Estimates for ideal, clean interfaces

## fcc Ni(100) deposited on spinel ZnAl2S4(100)
estimated r²SCAN+rVV10 results
remark: this method failed a lab check: work of separation
work of separation: 2.6 J/m²

## cubic Ta3Al2C(110) deposited on tetragonal TaTe4(100)
estimated r²SCAN+rVV10 results
work of separation: 1.6 J/m²

## α2-Ti3Al(10-10) deposited on rhombohedral La4Ti3O12(01-12)
estimated r²SCAN+rVV10 results
remark: this method failed a lab check: work of separation
work of separation: 2.2 J/m²

## Pnnm CuSe2(010) on I4/mcm Ta5Ge3(110)
estimated r²SCAN+rVV10 results
work of separation: 3 J/m²

## interface between Ru(0001) and TiAl-terminated Ti3AlC(001)
estimated r²SCAN+rVV10 results
remark: this method has passed no lab check, and failed one on pairs that react
work of separation: 4.4 J/m²

## P63/mmc Zr(0001) on Pnma NiGe(101)
estimated r²SCAN+rVV10 results
work of separation: 3.8 J/m²

## hexagonal YGa2(0001) deposited on hexagonal InN(0001)A
estimated r²SCAN+rVV10 results
remark: this method failed a lab check: work of separation
work of separation: 3.2 J/m²

## orthorhombic SrZrO3(010) deposited on tetragonal BaTiO3(100)
estimated r²SCAN+rVV10 results
work of separation: 3.1 J/m²